Estimated by a model fitted to DFT

monoclinic HfO2 (space group P21/c), Y on the Hf sublattice directly beside Cu on the Hf sublattice by ML-HSE06 (remark: shallow levels aren't counted) -> transition level for +1/0 relative to the VBM 0.42 eV